Estimates from a network trained on simulations for materials that may not exist

1. junction between Al0.75Ga0.25P and GaAs0.875Sb0.125 (substrate: Al0.1875Ga0.8125P(001)): ML-HSE06 with spin–orbit coupling (remark: this method failed a lab check) band offset VBM(Al0.75Ga0.25P) − VBM(GaAs0.875Sb0.125) -1.42 eV
2. junction between GaAs0.375P0.5Sb0.125 and Al0.4375Ga0.5625As0.6875P0.3125 (substrate: GaAs(110)): ML-HSE06 with spin–orbit coupling (remark: this method failed a lab check) band offset VBM(GaAs0.375P0.5Sb0.125) − VBM(Al0.4375Ga0.5625As0.6875P0.3125) 0.34 eV
3. junction between In0.375Ga0.625As0.125Sb0.875 and AlAs0.8125P0.1875 (substrate: In0.375Al0.625As(001)): ML-HSE06 with spin–orbit coupling (remark: this method failed a lab check) band offset VBM(In0.375Ga0.625As0.125Sb0.875) − VBM(AlAs0.8125P0.1875) 1.48 eV
4. junction between In0.3125Ga0.6875Sb and AlAs (substrate: GaSb(110)): ML-HSE06 with spin–orbit coupling (remark: this method failed a lab check) band offset VBM(In0.3125Ga0.6875Sb) − VBM(AlAs) 1.01 eV